Machine-learning estimates, not calculations

hexagonal La2O3 (space group P-3m1), Ta hopping between interstitial positions, 4+ charge state by ML-estimated r²SCAN → migration barrier 1.87 eV
4H-SiC (space group P6_3mc), vacancy-assisted diffusion of substitutional Na on C sites, 1+ charge state by estimated r²SCAN → migration barrier 4.06 eV
zinc-blende InP (space group F-43m), C hopping between interstitial positions, 2- charge state by ML-HSE → migration barrier 1.33 eV
Si-I, Pd at a substitutional site neighboring In at a substitutional site by surrogate HSE → complex binding energy (energy released on pairing) for In(Si)[-] + Pd(Si)[+] -> (In(Si)-Pd(Si))[0] 0.99 eV
baddeleyite-type HfO2, La-on-Hf substitution neighboring a Fe-on-Hf substitution by ML-estimated HSE → complex binding energy (energy released on pairing) for Fe(Hf)[+] + La(Hf)[-] -> (Fe(Hf)-La(Hf))[0] 0.84 eV
Si3N4 (space group P63/m), C migration by the vacancy mechanism, β-phase, on N's site, paired with a vacancy of N, charge 0 by estimated r²SCAN → migration barrier 5.12 eV
sapphire (Al2O3), Co interstitial neighboring an Y-on-Al substitution by ML-predicted HSE → complex binding energy (energy released on pairing) for Y(Al)[0] + Co(i)[2+] -> (Y(Al)-Co(i))[2+] 0.18 eV
ZrHfO4 (space group Pc), Ga-on-Zr substitution neighboring a Cd-on-Hf substitution, compositionally ordered alloy by estimated HSE (remark: shallow levels aren't counted) → (-/2-) thermodynamic transition level above the valence band edge 1.42 eV
C (space group Fd-3m), Fe at a substitutional site neighboring As at a substitutional site by ML-estimated HSE → complex binding energy (energy released on pairing) for neutral defects 2.95 eV
wurtzite GaN, F interstitial neighboring a Cr interstitial by surrogate HSE (remark: shallow levels aren't counted) → (2+/+) thermodynamic transition level above the valence band edge 0.8 eV
BN (space group F-43m), P-on-B substitution neighboring a Nb-on-B substitution by surrogate HSE (remark: shallow levels aren't counted) → (+/0) thermodynamic transition level above the valence band edge 4.08 eV
molybdenite (MoS2) (space group P6_3/mmc), O-on-S substitution neighboring a Hf-on-Mo substitution by estimated HSE (remark: shallow levels aren't counted) → (-/2-) thermodynamic transition level above the valence band edge 0.67 eV
α-quartz SiO2 (space group P3_221), K interstitial neighboring a Li-on-Si substitution by ML-estimated HSE → complex binding energy (energy released on pairing) for Li(Si)[2-] + K(i)[+] -> (Li(Si)-K(i))[-] 3.29 eV
B4 ZnO, Si-on-Zn substitution neighboring a Lu-on-Zn substitution by ML-HSE → complex binding energy (energy released on pairing) for Lu(Zn)[+] + Si(Zn)[2+] -> (Lu(Zn)-Si(Zn))[3+] -0.89 eV
monoclinic ZrO2, Zn-on-Zr substitution neighboring a Ta-on-Zr substitution by ML-HSE (remark: shallow levels aren't counted) → (0/-) thermodynamic transition level above the valence band edge 1.03 eV
wurtzite AlN (space group P6_3mc), Sn-on-Al substitution neighboring a B-on-Al substitution by ML-HSE (remark: shallow levels aren't counted) → (2+/+) thermodynamic transition level above the valence band edge 0 eV
rutile SnO2, P-on-O substitution neighboring a Ni-on-Sn substitution by estimated HSE → complex binding energy (energy released on pairing) for Ni(Sn)[-] + P(O)[3+] -> (Ni(Sn)-P(O))[2+] 3.82 eV
α-quartz GeO2 (space group P3_121), Sb hopping between interstitial positions, 5+ charge state by ML-HSE → migration barrier 1.75 eV
CuAu-type GaInAs2, Fe interstitial neighboring a W-on-In substitution, compositionally ordered alloy by ML-predicted HSE → complex binding energy (energy released on pairing) for W(In)[+] + Fe(i)[0] -> (W(In)-Fe(i))[+] 0.27 eV
B3 AlAs, Nb-on-Al substitution neighboring a C-on-As substitution by ML-estimated HSE → complex binding energy (energy released on pairing) for C(As)[-] + Nb(Al)[+] -> (C(As)-Nb(Al))[0] 0.54 eV
CaF2 (space group Fm-3m), F self-interstitial neighboring a Be-on-Ca substitution by ML-estimated HSE (remark: shallow levels aren't counted) → (0/-) thermodynamic transition level above the valence band edge 2.17 eV
anatase TiO2 (space group I41/amd), Ba on Ti's site next to interstitial N by ML-predicted HSE → complex binding energy (energy released on pairing) for neutral defects 2.13 eV
zinc-blende SiGe (space group F-43m), B on Si's site next to P on Si's site, an ordered alloy by ML-predicted HSE → complex binding energy (energy released on pairing) for Fermi energy at mid-gap 0.28 eV